Estimates for ideal, clean interfaces

Nb(110) on top of Sr2TiO4(001) (K2NiF4 structure)
functional: ML-r2SCAN+rVV10
remark: this method failed a lab check: a work of adhesion's change between two substrates
reversible work per unit area to separate the interface into two free surfaces: 1.38 J m-2

cubic Mo3Ga(100)/cubic TiW(100) [bcc (100)] interface
functional: ML-r2SCAN+rVV10
work per unit area to separate the interface into two free surfaces: 4.7 J m-2

Ta(110) on top of Al-terminated Ta2AlC(0001) (211 MAX structure)
functional: ML-r2SCAN+rVV10
remark: this method has passed no lab check, and failed one on pairs that react
reversible work per unit area to separate the interface into two free surfaces: 4.39 J m-2

cubic RuS2(100)/cubic Cu2O(110) interface
functional: ML-r2SCAN+rVV10
work per unit area to separate the interface into two free surfaces: 1.12 J m-2

tetragonal Cr5B3(101)/cubic LaH2(110) interface
functional: ML-r2SCAN+rVV10
work per unit area to separate the interface into two free surfaces: 2.57 J m-2

W(110) on top of Sc-terminated ScB2(0001) (aluminium diboride structure)
functional: ML-r2SCAN+rVV10
remark: this method has passed no lab check, and failed one on pairs that react
reversible work per unit area to separate the interface into two free surfaces: 4.01 J m-2

Ce(001) on top of BaWO4(001) (scheelite structure)
functional: ML-r2SCAN+rVV10
remark: this method failed a lab check: a work of adhesion's change between two substrates
reversible work per unit area to separate the interface into two free surfaces: 1.03 J m-2

cubic YZn(100)/hexagonal ZrTe(10-10) interface
functional: ML-r2SCAN+rVV10
work per unit area to separate the interface into two free surfaces: 1.87 J m-2

cubic LuPd(100)/rhombohedral MoB2(10-14) interface
functional: ML-r2SCAN+rVV10
work per unit area to separate the interface into two free surfaces: 3.4 J m-2

orthorhombic Mo2C(111)/cubic Nb3Al2C(100) interface
functional: ML-r2SCAN+rVV10
work per unit area to separate the interface into two free surfaces: 5.06 J m-2

hexagonal Zn(0001)/tetragonal Co2B(101) interface
functional: ML-r2SCAN+rVV10
work per unit area to separate the interface into two free surfaces: 3.13 J m-2

hexagonal Y5Ge3(10-10)/hexagonal LaSeF(10-10) interface
functional: ML-r2SCAN+rVV10
remark: this method failed a lab check: work of separation
work per unit area to separate the interface into two free surfaces: 1.41 J m-2

La(001) on WO2(100) (tugarinovite structure)
functional: ML-r2SCAN+rVV10
remark: this method has passed no lab check, and failed one on pairs that react
reversible work per unit area to separate the interface into two free surfaces: 2.48 J m-2

tetragonal IrO2(110)/cubic SnF3(100) interface
functional: ML-r2SCAN+rVV10
remark: this method failed a lab check: work of separation
work per unit area to separate the interface into two free surfaces: 1.14 J m-2

monoclinic Pt3Si(110)/trigonal Ag2F(01-11) interface
functional: ML-r2SCAN+rVV10
work per unit area to separate the interface into two free surfaces: 1.97 J m-2

cubic Pb(111)/cubic YRh2(111) interface
functional: ML-r2SCAN+rVV10
work per unit area to separate the interface into two free surfaces: 2.46 J m-2